Q: What does ML-r²SCAN+U+rVV10 and HSE06 give for monoclinic C4H6Ti2O6 [#14]?
A: The electronic permittivity is 3.23.

Task: estimate the ML-DFT-r2SCAN result for Ni3Si on InAlAs2(110).
Answer: interface energy 1.23 J/m²

Task: estimate the ML-DFT-HSE06 result for trigonal CrMgO4 [#152].
Answer: electronic permittivity 2.64

Task: estimate the ML-r²SCAN+rVV10 result for the (401) surface of monoclinic Ag2La11Mg3NiY2 [#12].
Answer: work function 3.08 eV